ML estimates (not simulated directly):

With ML-r²SCAN, we obtain for La2MgSc2Ni11 (C2/m, no. 12) an energy of the lowest non-ferromagnetic order relative to the ferromagnetic state of 2 meV per magnetic atom.

With ML-r2SCAN+rVV10, we obtain for Sm16RuZn7Ge32 (I-42m) (remark: 4f moments left out) an energy of the lowest non-ferromagnetic order relative to the ferromagnetic state of 0 meV per magnetic atom.

With ML-r²SCAN, we obtain for BaLa4TiNi3O13 (P-1, no. 2) an energy of the lowest non-ferromagnetic order relative to the ferromagnetic state of 6 meV per magnetic atom.

Calculations on Ti2VZnC (P4/mmm, no. 123) with ML-r²SCAN yield an energy of the lowest non-ferromagnetic order relative to the ferromagnetic state of -7 meV per magnetic atom.

With ML-r²SCAN, we obtain for NaCl-type CoN an energy of the lowest non-ferromagnetic order relative to the ferromagnetic state of -5 meV per magnetic atom.

Calculations on Ba2Ni4Pt2Pb (P-3m1) with ML-r²SCAN yield an energy of the lowest non-ferromagnetic order relative to the ferromagnetic state of -1 meV per magnetic atom.

With ML-r²SCAN, we obtain for Ca9GaFe3Os2Pd (C2/m) an energy of the lowest non-ferromagnetic order relative to the ferromagnetic state of -37 meV per magnetic atom.

Calculations on Pd2CeO6 (P-3m1, no. 164) with ML-r2SCAN+rVV10 yield an energy of the lowest non-ferromagnetic order relative to the ferromagnetic state of -2 meV per magnetic atom.

Calculations on Hf6Mn6Al3Ge4 (F-43m, no. 216) with ML-r²SCAN yield an energy of the lowest non-ferromagnetic order relative to the ferromagnetic state of -16 meV per magnetic atom.

With ML-r²SCAN, we obtain for Ga6V2O (C2/m, no. 12) an energy of the lowest non-ferromagnetic order relative to the ferromagnetic state of -53 meV per magnetic atom.

Calculations on Ca2Sm2Gd4O11 (C2/m) with ML-r²SCAN (remark: 4f moments left out) yield an energy of the lowest non-ferromagnetic order relative to the ferromagnetic state of -3 meV per magnetic atom.

With ML-r²SCAN, we obtain for Ru2Ge3 (P21/m) an energy of the lowest non-ferromagnetic order relative to the ferromagnetic state of -2 meV per magnetic atom.